ML-DFT (r2SCAN) gives In4CuEu (space group Cmcm) an E_coh with spin-orbit coupling of 2.9 eV/atom.
ML-r²SCAN shifted to the HSE06 gap predicts that Sc3Mg2BiS8 (space group R-3m) has a predicted absorption onset energy minus bandgap of 0.52 eV.
ML-DFT (r2SCAN) predicts that Mg8In3Sn6Pb2C (space group Imm2) has a ratio of absorption cross-section to particle volume for a small sphere suspended in water at wavelengths of 700 to 1350 nm of 3.4 μm²/μm³.
ML-r²SCAN shifted to the HSE06 gap gives Zn2NiC6N6 (space group P-31m) a refractive index perpendicular to the c axis at 589 nm of 1.7.